Properties predicted by machine learning for known or invented materials (not simulated directly):

1. orthorhombic MgYON in Pca2₁, no. 29, at T = 300 K: ML-r2SCAN phonon thermal conductivity of the isotopically pure crystal 17.0 W m⁻¹ K⁻¹
2. rutile RuO₂(100) deposited on ferroelectric orthorhombic HfO₂(110): ML-r²SCAN+rVV10 with HSE06 band edges (remark: this method failed a lab check) n-type SBH 3.54 eV
3. tetragonal ordered Hf₀.₅Zr₁.₅Pt in P4mm, no. 99, V_Hf⁰, Hf-rich conditions: ML-r2SCAN defect formation enthalpy ΔH_f 3.22 eV
4. orthorhombic Y₁₀Al₄Ta₆O in Immm, no. 71: ML-r2SCAN modulus of elasticity in shear 42.3 GPa